Rough figures, taken from calculations and perturbed at random

At the approximate DFT-HSE06 level, the N(O)–Ta(Hf) complex in o-hafnia (Pca2_1, orthorhombic) (remark: some electrons of N_O–Ta_Hf(-3) may be the host's own; some electrons of N_O–Ta_Hf(-4) may be the host's own) shows a trap level E_t − E_v (4-/3-) of 5.34 eV.